# Approximate values from a learned model for real and hypothetical materials (not first-principles results)

AgCo4Li3O24Si8 [C2/m]
functional: ML-HSE
predicted band gap: 3.24 eV

Ag4Fe4Sc5Zn5 [P4/mmm]
functional: ML-r²SCAN
shear modulus of elasticity: 34.4 GPa

Al3BiGaN7Zn2 [P-1]
functional: ML-r2SCAN+rVV10
ΔEf: -0.68 eV atom⁻¹

Mg3O6W [R-3], absolute temperature 300 K
functional: ML-r²SCAN
phonon thermal conductivity of the isotopically pure crystal: 3.4 W/m·K

IrPt4 [P3121], Ir and Pt on each other's sites, charge: 0
functional: ML-r²SCAN
energy cost of swapping two nearby atoms: -0.01 eV

amorphous Sr41Al35Si24 oxide
functional: ML-HSE
remark: a learned potential made the glass
predicted E_gap (incl. tail states): 5.08 eV

β-Al0.5In0.25Ga1.25O3–β-(AlxGa1−x)2O3 (x = 0.375) heterointerface on β-Al1.5Ga0.5O3(010)
functional: an ML model of a dielectric-dependent hybrid+SOC
remark: this method failed a lab check
hole barrier from β-Al0.5In0.25Ga1.25O3 into β-Al0.75Ga1.25O3: 0.16 eV

spinel manganese chromite
functional: ML-r2SCAN, quasi-harmonic to first order
mean linear thermal expansion coefficient at 300 K from r2SCAN: 4.8 10⁻⁶/K

Ba2S3SnTe [Ama2]
functional: ML-r2SCAN+rVV10
remark: without LO-TO splitting
highest Γ-point phonon frequency: 344 cm^-1

tin sesquiselenide (Sn2Se3) [Cc], (010) surface
functional: ML-r²SCAN
surface formation energy: 0.15 J/m2

RbSbSe3 [Pnma], diffusion of interstitial Rb, ion charge: 3, path: the easiest
functional: ML-HSE06 on a learned potential's paths
migration energy barrier: 0.20 eV

Cu8Ga4Mg4PTe15 [Cm], (20-1) surface
functional: ML-r²SCAN
surface formation energy: 0.38 J/m2